Values estimated by a neural network (not first-principles results).

rhombohedral AsTeCl (R3m, rhombohedral); ML-HSE; estimated band gap 1.73 eV
Li2Cu2NpS4 (C2/m); ML-r²SCAN+rVV10; electron effective mass 5.9 m_e
Nb4LaC4 (I4/m), (001) surface; ML-r²SCAN; adsorption energy of NH3 by r2SCAN -1.09 eV
tetragonal Al7Ni8 (I4/mmm, tetragonal); ML-r²SCAN; formation energy -0.63 eV/atom
orthorhombic Pt2MgGe (Pnma, orthorhombic), (100)-oriented surface; ML-r²SCAN; surface energy 1.08 J/m2
rhombohedral SnFeMn (R-3m, rhombohedral), (10-14)-oriented surface; ML-r²SCAN; work function 4.22 eV
orthorhombic RuScP (Pnma, orthorhombic); ML-r²SCAN; plasma frequency 2.09 eV
Ba4V5Ge8C6 (C2), (40-1) surface; ML-GGA-PBEsol; work function 3.22 eV
tetragonal ordered Ga0.2Al0.8As (I-4, tetragonal), (120)-oriented surface; ML-r²SCAN+rVV10; ionization potential 5.54 eV
Hf2AgAu (Pmma), (210) surface; ML-r²SCAN; work function 4.19 eV
hexagonal Cr7Hf (P-6m2, hexagonal), (11-22)-oriented surface; ML-r²SCAN; work function 3.91 eV
Ti(0001) on top of AlF3(11−20); ML-r²SCAN+rVV10 (remark: this method failed a lab check); work of separation 1.42 J/m²
single-layer WS2 contacted by As(0001); ML-r²SCAN+rVV10 with HSE06 band edges (remark: this method failed a lab check); electron barrier 0.55 eV
single-layer TiS3 contacted by Zn(10-10); ML-r²SCAN+rVV10 with HSE06 band edges (remark: this method failed a lab check); electron barrier 0.21 eV
orthorhombic barium metatantalate (BaTa2O6) (Cmcm, orthorhombic), (112)-oriented surface, from the bulk band edges; ML-r²SCAN; ionization potential 6.60 eV
YNb3C3 (R3m); ML-r²SCAN, quasi-harmonic to first order; mean linear thermal expansion at 300 K by r2SCAN 5.4 10⁻⁶/K
tetragonal Pb2Y2O7 (P42/nmc, tetragonal), at 300 kelvin; ML-r²SCAN; isotopically pure lattice thermal conductivity 2.17 W/(m K)
Hf2Ga3In2 (C2/m); ML-r²SCAN; estimated band gap 0.00 eV
tetragonal Ti8N (P42/m, tetragonal); ML-r²SCAN; plasma frequency 2.27 eV
amorphous B48Mg22Ca16Sn14 oxide; ML-r²SCAN (remark: a learned potential made the glass); static dielectric constant 8.5
tetragonal OsInO4 (P-421m, tetragonal); ML-r²SCAN; shear modulus 82 GPa
tetragonal Au3Pt4Ba2Ge (P-4m2, tetragonal); ML-r²SCAN; formation energy -0.58 eV/atom
monoclinic TiNd2TeS6 (C2/c, monoclinic); ML-r²SCAN; formation energy -1.59 eV/atom
CaYPtAu (Amm2), (111) surface; ML-r²SCAN; surface energy 0.92 J/m2